Estimated by a model fitted to DFT

Compound & Space group & Case & Functional & Remark & Result \\
\hline
o-HfO2 & Pca2_1, #29 & F interstitial adjacent to Y substituting for Hf & surrogate DFT-HSE06 & - & complex binding energy (isolated defects minus complex) for Y_Hf^× + F_i^• → (Y_Hf-F_i)^• 0.95 eV \\
θ-Al2O3 & C2/m, #12 & N substituting for O adjacent to Li substituting for Al & estimated DFT-HSE06 & shallow levels aren't counted & (−/0) CTL above the VBM 2.21 eV \\